These calculated values have been blurred a little, so none is exact

Calculations on O$_{C}$–B$_{C}$ in cubic diamond (carbon) with approximate HSE06 yield a binding energy (positive = bound) for B$_{C}^{1-}$ + O$_{C}^{1-}$ → (B$_{C}$-O$_{C}$)$^{2-}$ of 0.63 eV. Calculations on v$_{O}$–Ga$_{Ti}$ in rutile (titanium dioxide) with approximate HSE06 (remark: sensitive to the host's soft mode) yield a binding energy (positive = bound) for E$_{F}$ = E$_{v}$ + E$_{g}$/2 of 0.26 eV. Calculations on Zn$_{Si}$–Sn$_{Si}$ in c-silicon with approximate HSE06 yield a binding energy (positive = bound) for Sn$_{Si}^{0}$ + Zn$_{Si}^{2-}$ → (Sn$_{Si}$-Zn$_{Si}$)$^{2-}$ of -0.27 eV. With approximate HSE06, we obtain for Si$_{B}$–C$_{N}$ in boron nitride (F-43m) a binding energy (positive = bound) for C$_{N}^{0}$ + Si$_{B}^{1+}$ → (C$_{N}$-Si$_{B}$)$^{1+}$ of 0.1 eV. With approximate HSE06, we obtain for Ag migration by the interstitial mechanism in CaF2 (Fm-3m) (fluorite-type, charge +1) (remark: r2SCAN's barrier changed by -0.33 eV from the smaller supercell to the larger, so it may not be converged in the cell's size) an E$_{m}$ (3D) of 2.25 eV. With approximate HSE06, we obtain for Ta$_{Hf}$ in o-hafnium oxide (Pca2$_{1}$) an acceptor ionization energy (0/1−) of 5.45 eV. With approximate HSE06, we obtain for N on O's site next to interstitial H in cubic Sc2O3 (Ia-3) an E(3+/0) - E$_{VBM}$ of 1.27 eV. With approximate HSE06, we obtain for C$_{O}$–C$_{O}$ in β-gallium oxide (remark: C_O–C_O(+4) may not be converged; the host may rearrange around C_O–C_O(+4)) a binding energy (positive = bound) for C$_{O}^{0}$ + C$_{O}^{4+}$ → (C$_{O}$-C$_{O}$)$^{4+}$ of 2.12 eV. Calculations on Cu migration by the interstitial mechanism in AlAs (F-43m) (zinc-blende, charge +1) with approximate r2SCAN yield an E$_{m}$ (3D) of 0.5 eV. Calculations on v$_{S}$–C$_{S}$ in 2H-tungsten disulfide (P6$_{3}$/mmc) with approximate HSE06 yield an acceptor ionization energy (0/1−) of 1.14 eV. Calculations on Fe migration by the interstitial mechanism in Ge (Fd-3m) (diamond-cubic, charge 0, unpaired electrons: 2) with approximate r2SCAN (remark: The search reached its limit of time before it had tried every likely hop, so a lower path is likelier than usual; By the program's test, r2SCAN's top is a crossing of two electronic states, and not a smooth saddle) yield an E$_{m}$ (3D) of 0.65 eV. With approximate HSE06, we obtain for carbon interstitial migration in zircon-type hafnium silicate (q = +4) a migration barrier along [0 0 1] of 1.84 eV. Calculations on Sn$_{Ga}$–Ga$_{As}$ in zinc-blende gallium arsenide (F-43m) with approximate HSE06 (remark: Ga_As–Sn_Ga(-1) can rearrange into a lower defect) yield a binding energy (positive = bound) for Ga$_{As}^{2-}$ + Sn$_{Ga}^{1+}$ → (Ga$_{As}$-Sn$_{Ga}$)$^{1-}$ of 0.9 eV. Calculations on Te$_{P}$–Cd$_{Ga}$ in zinc-blende gallium phosphide (F-43m) with approximate HSE06 yield a binding energy (positive = bound) for n-type limit, E$_{F}$ = E$_{c}$ of 0.1 eV. With approximate HSE06, we obtain for Zr on In's site next to a vacancy of In in bixbyite In2O3 (Ia-3) a binding energy (positive = bound) for neutral pair from neutral constituents of 0.89 eV. Calculations on O$_{i}$–Ta$_{Zr}$ in monoclinic zirconia (P2$_{1}$/c) with approximate HSE06 yield a binding energy (positive = bound) for Ta$_{Zr}^{1+}$ + O$_{i}^{2-}$ → (Ta$_{Zr}$-O$_{i}$)$^{1-}$ of 0.61 eV.